| compound | space group | theory | remark | ω_max(Γ) [1/cm] |
|---|---|---|---|---|
| AgBi2Se4 | #12 | ML-r2SCAN+rVV10 | without LO-TO splitting | 196 |
| NaLaPbO4 | P4/nmm | ML-r²SCAN | without LO-TO splitting | 627 |